Estimates, from a fitted model

Columns: ML-estimated heat conductivity [W/(m K)]; ML-estimated melting temperature [K]
YbTi2HgO6 2.2, 1786
Gd$_{5}$Lu$_{3}$O$_{12}$ 4.2, 2573
PtTe$_{3}$ 12, 1227
Mg0.06Zn0.94F2 5.7, 1200
BeAl$_{1.99}$Cr$_{0.01}$O$_{4}$ 31, 2232
ZnSnP$_{0.8}$As$_{1.2}$ (space group No. 122) 3.3, 1083
Sr$_{0.2}$Cd$_{0.8}$F$_{2}$ 1.5, 1288
Ba$_{0.38}$Cd$_{0.62}$Se 1.0, 1374